{"compound": "monoclinic Dy2NiGeO6", "space_group": "No. 14", "method": "ML-HSE06", "high-frequency dielectric constant": 4.1}
{"compound": "Sr(111) on top of SrHfO3(001)", "method": "ML-r2SCAN+rVV10 with HSE06 band edges", "n-type SBH [eV]": 0.9}
{"compound": "P63mc MoN(11-20) on P21/c Ag2SiS3(001)", "method": "ML-r2SCAN+rVV10 with HSE06 band edges", "remark": "this method failed a lab check", "n-type SBH [eV]": 0.9}
{"compound": "tetragonal CdGeAs2(110)/tetragonal Cu2CdGeTe4(110) heterojunction", "method": "ML-r2SCAN+rVV10 with HSE06 band edges", "Ev(CdGeAs2) - Ev(Cu2CdGeTe4) [eV]": 0.0}
{"compound": "hexagonal Mg3Ru2PdSn3", "space_group": "No. 189", "system": "Mg_Ru–Ru_Mg double antisite, charge: 0", "method": "ML-r2SCAN", "formation energy of a pair of neighbouring anti-site defects [eV]": 1.2}
{"compound": "Ge–Te–Se–S glass (6 at.% Ge, 9 at.% Te, 5 at.% Se and 80 at.% S)", "method": "ML-r2SCAN with HSE06's shift", "remark": "a learned potential made the glass; this method failed a lab check", "estimated band gap energy by the Tauc method [eV]": 1.8}
{"compound": "1L-α-In2Se3 (tetrahedral In down)/1T-TaS2", "method": "ML-r2SCAN+rVV10", "work of adhesion W_adh for rigid separation [J/m^2]": 0.2}
{"compound": "tetragonal Na2Sm2Ti3O10", "space_group": "No. 139", "system": "at 300 K", "method": "ML-r2SCAN", "kL (no isotope scattering) [W/(m·K)]": 2.5}